Values estimated by a neural network for real and hypothetical materials (not simulated directly).

Calculations on a neutral lanthanum-site vacancy in La3LuBeS7 (lanthanum lutetium beryllium sulfide) (P63, hexagonal) (lanthanum-rich environment) with ML-r²SCAN yield a formation energy of 9.03 eV.
With ML-HSE06, we obtain for BaNdYO4 (I4mm) (remark: 4f levels left out) a predicted VBM–CBM gap of 4.56 eV.